Surrogate-model predictions for materials that may not exist.

With ML-r²SCAN+rVV10 with HSE06 band edges, we obtain for the LaCuO₂ (011̄2)/Cs₂S (100) interface a valence band lineup (LaCuO₂ measured from Cs₂S) of -1.06 eV.